Estimates, from a fitted model

Columns: ML-estimated Young's modulus [GPa]; ML-estimated bulk modulus K [GPa]; ML-estimated formation enthalpy [eV atom⁻¹]; ML-estimated T_m [K]; ML-estimated shear modulus [GPa]
InAu₅ | 67, 132, -0.07, 1024, 23.1
Fe₄Zn | 160, 136, 0.00, 1476, 62
P63/mmc NbTe0.6S1.4 | 68, 48.2, -1.02, 1458, 26.7
Ta₀.₃₃Fe₀.₃₃₅Al₀.₃₂₁₆C₀.₀₁₃₄ | 260, 203, -0.34, 1856, 100
Y₀.₁Zr₀.₉O₁.₉₂₆ | 210, 183, -3.80, 2374, 83
Zr₃In₂H₂N₃ | 180, 120, -0.98, 1497, 72
CrC₂ | 280, 216, 0.20, 1901, 117
MnMgCu2 | 100, 85, -0.08, 1128, 39.0
TiNb4InN4 | 300, 228, -1.13, 2171, 119
Ti₀.₆₅Ta₀.₁₁V₀.₂₄C₀.₈Si₀.₂ | 360, 202, -0.83, 2538, 149
HoFe₁₀.₂Mo₁.₈ | 210, 165, -0.02, 1566, 79
Ba4SbAsO | 53, 38.1, -1.68, 1511, 21.4
Ti0.1Nb0.9O | 300, 233, -2.28, 2055, 120
Ir₀.₉Zr₀.₁S | 140, 162, -0.51, 1676, 55
ZrPCN | 180, 140, -0.79, 1660, 73
Ni₀.₃Ir₀.₇ | 410, 303, 0.01, 2008, 161